* BaCu2V2O8 [P-1, triclinic]: ML-r2SCAN+U hole mass 9.9 m_e
* AcScO3 [Pnma, orthorhombic], Sc-on-Ac antisite (ScAc), Δμ at the growth limit of lowest defect ΔH_f: ML-r2SCAN with HSE06 band edges (remark: further charges may be stable) formation energy with Fermi level in mid gap 1.49 eV
* CsH5P2O6 [C2/c, monoclinic]: ML-HSE predicted band gap 7.90 eV
* YPd2ZnSb [P4/nmm], (101) surface: ML-r²SCAN surface energy 1.09 J/m²
* U10C4Br15 [P-1, triclinic]: ML-r2SCAN+rVV10 shear modulus 16.3 GPa
* non-crystalline Si0.55Al0.27Y0.18O0.887N0.592: ML-r²SCAN (remark: a learned potential made the glass) predicted gap with tail states 3.46 eV
* Ni2In3/Si(110), with interfacial Sc: ML-r2SCAN with HSE06 band edges (remark: this method failed a lab check) electron barrier 0.42 eV
* AgSbO3/K0.5Na0.5Nb0.5Sb0.5O3 interface, coherently strained to (001)-oriented SrSnO3: an ML model of a dielectric-dependent hybrid + SOC (remark: this method failed a lab check) electron barrier from the first layer into the second 2.39 eV
* manganese metal (Mn) [I-43m, cubic], dilute Cu impurity: ML-r²SCAN heat of solution from its element -0.11 eV
* Co14AgRh [Pnnm, orthorhombic]: ML-GGA-PBEsol resistivity at 300 K 6.0 μΩ cm
* Cs3La(PO4)2 [P21/m, monoclinic]: ML-r²SCAN hole mass 13.0 m_e
* Ca3Tc on top of a-HfO2, with 2 interfacial O atoms per nm²: ML-r²SCAN (remark: a learned potential made the glass; this method failed a lab check) effective work function 3.29 eV
* Cs2LiAlF6 [R-3m], (01-12) surface: ML-r2SCAN+U ionization potential 7.05 eV
* Li2ZnGeSeS3 [Cm, monoclinic]: ML-r²SCAN mean lattice thermal conductivity with one isotope of each element at 300 K by the Boltzmann equation in r2SCAN 9.0 W/(m K)
* Tl2Ag2Hf3Se8 [C2/m], (001) surface, from the bulk band edges: ML-HSE ionization potential 4.98 eV
* Na3Ca2RuO6 [C2/m, monoclinic], temp. 300 K: ML-r²SCAN isotopically pure lattice thermal conductivity 5.5 W/(m K)